Neural-network predictions for known or invented materials (not simulated directly):

Q: What does ML-r2SCAN give for fluorine in silver at 900 K?
A: The Gibbs free energy of grain boundary segregation is -0.58 eV.

Q: What does ML-r2SCAN give for bromine in copper at 550 K?
A: The Gibbs free energy of grain boundary segregation is -1.14 eV.

Task: estimate the ML-r2SCAN result for Tl in Pd at 600 K.
Answer: Gibbs free energy of grain boundary segregation -0.27 eV

Q: What does ML-r2SCAN give for tin in titanium at 850 K?
A: The Gibbs free energy of grain boundary segregation is -0.23 eV.

Task: estimate the ML-r2SCAN result for tin in copper at 450 K.
Answer: Gibbs free energy of grain boundary segregation -0.63 eV

Q: What does ML-r2SCAN give for sulfur in nickel at 400 K?
A: The Gibbs free energy of grain boundary segregation is -1.29 eV.

Task: estimate the ML-r2SCAN result for Ru in Co at 650 K.
Answer: Gibbs free energy of grain boundary segregation -0.23 eV

Q: What does ML-r2SCAN give for C in Ir at 800 K?
A: The Gibbs free energy of grain boundary segregation is -1.17 eV.

Task: estimate the ML-r2SCAN result for bromine in nickel at 450 K.
Answer: Gibbs free energy of grain boundary segregation -1.30 eV

Task: estimate the ML-r2SCAN result for rhenium in copper at 900 K.
Answer: Gibbs free energy of grain boundary segregation -0.26 eV

Task: estimate the ML-r2SCAN result for thallium in silver at 550 K.
Answer: Gibbs free energy of grain boundary segregation -0.25 eV

Q: What does ML-r2SCAN give for tin in molybdenum at 500 K?
A: The Gibbs free energy of grain boundary segregation is -0.94 eV.

Task: estimate the ML-r2SCAN result for lithium in silver at 900 K.
Answer: Gibbs free energy of grain boundary segregation -0.08 eV

Task: estimate the ML-r2SCAN result for S in Cu at 700 K.
Answer: Gibbs free energy of grain boundary segregation -0.96 eV

Q: What does ML-r2SCAN give for vanadium in platinum at 550 K?
A: The Gibbs free energy of grain boundary segregation is 0.00 eV.

Task: estimate the ML-r2SCAN result for bismuth in copper at 400 K.
Answer: Gibbs free energy of grain boundary segregation -1.05 eV